# Surrogate-model predictions for materials that may not exist (not calculations)

When a Cd atom occupying a Cu lattice site (Cd_Cu) in cuprite (Cu₂O) is calculated with ML-HSE06 (remark: further charges may be stable), the transition level ε(0/−) measured down from the CBM is 0.2 eV.